Machine-learning estimates, not calculations

{"formula": "Cu₃Au(111) on B-terminated ScB₂(112̄1)", "xc": "ML-estimated r2SCAN+rVV10", "remark": "this method has passed no lab check, and failed one on pairs that react", "interface separation energy [J/m²]": 3.31}
{"formula": "CoAsS(100) on a Bi₂OS₂(001) substrate", "xc": "ML-estimated r2SCAN+rVV10", "work of separation per unit area [J/m²]": 1.03}
{"formula": "BaNiF₆(101̄0) on a GeS(100) substrate", "xc": "ML-estimated r2SCAN+rVV10", "work of separation per unit area [J/m²]": 0.45}
{"formula": "Lu(0001) on a NbC(100) substrate", "xc": "ML-estimated r2SCAN+rVV10", "work of separation per unit area [J/m²]": 3.07}
{"formula": "Mo(100) on a Mo₂C(111) substrate", "xc": "ML-estimated r2SCAN+rVV10", "work of separation per unit area [J/m²]": 5.04}
{"formula": "Ta₅N₆(0001) on an YRh₂(111) substrate", "xc": "ML-estimated r2SCAN+rVV10", "work of separation per unit area [J/m²]": 4.52}
{"formula": "LuIr₂(100) on an Y₂C(0001) substrate", "xc": "ML-estimated r2SCAN+rVV10", "work of separation per unit area [J/m²]": 3.26}
{"formula": "Al(001) on CdF₂(110)", "xc": "ML-estimated r2SCAN+rVV10", "remark": "this method failed a lab check: a work of adhesion's change between two substrates", "interface separation energy [J/m²]": 1.25}
{"formula": "SiS₂(110) on an InGa₃N₄(010) [wurtzite (11-20)] substrate", "xc": "ML-estimated r2SCAN+rVV10", "work of separation per unit area [J/m²]": 0.33}
{"formula": "ZnPdF₆(0001) on a PbS(111) substrate", "xc": "ML-estimated r2SCAN+rVV10", "work of separation per unit area [J/m²]": 1.2}
{"formula": "Rh(111) on Ta-ended TaN(0001) (ε-TaN structure)", "xc": "ML-estimated r2SCAN+rVV10", "remark": "this method has passed no lab check, and failed one on pairs that react", "interface separation energy [J/m²]": 6.81}
{"formula": "VRh₃(100) on a HoMg(100) substrate", "xc": "ML-estimated r2SCAN+rVV10", "work of separation per unit area [J/m²]": 4.31}
{"formula": "P-3m1 CaZn2P2(0001) on I4/mcm AgAuF4(112)", "xc": "ML-estimated r2SCAN+rVV10", "work of separation per unit area [J/m²]": 0.82}
{"formula": "TiTc(110) on a K₂Se₃(100) substrate", "xc": "ML-estimated r2SCAN+rVV10", "remark": "this method failed a lab check: work of separation", "work of separation per unit area [J/m²]": 2.42}
{"formula": "NdAlO₃(101̄4) on a GaO₂H(100) substrate", "xc": "ML-estimated r2SCAN+rVV10", "work of separation per unit area [J/m²]": 1.6}
{"formula": "FePt(100) on a V₂C(111) substrate", "xc": "ML-estimated r2SCAN+rVV10", "work of separation per unit area [J/m²]": 4.89}